| formula | space group | method | ρ_calc [g/cm3] |
|---|---|---|---|
| indium gallium palladium oxide In3Ga7Pd7O25 | C2/m, No. 12 | ML-r²SCAN | 6.90 |
| intermetallic Sc5Rh6Pd | Cmmm, No. 65 | ML-r²SCAN | 8.22 |
| Nb5Rh4Ga | P4/mmm | ML-r²SCAN | 10.0 |
| C10H11ClO4 | P-1, No. 2 | ML-r²SCAN+rVV10 | 1.55 |
| intermetallic Tm6Li2Sn | Immm, No. 71 | ML-PBEsol | 8.38 |
| Y2RuAl3 | R-3m | ML-r²SCAN | 5.15 |
| Ba2Y5N8 | I4/mmm | ML-r²SCAN | 5.51 |
| K6NiPtH2Mo4O12I4 | Cm | ML-r²SCAN | 4.34 |
| tantalum molybdenum sulfide Ta13Mo3S31 | R3m, No. 160 | ML-r²SCAN+rVV10 | 6.62 |
| Te4C3O2 | Cm, No. 8 | ML-r²SCAN | 4.47 |
| sodium copper zinc antimonide NaCuZnSb2 | I-4m2, No. 119 | ML-r²SCAN | 5.75 |
| Pt2GaS5F | I-4, No. 82 | ML-r²SCAN+rVV10 | 6.28 |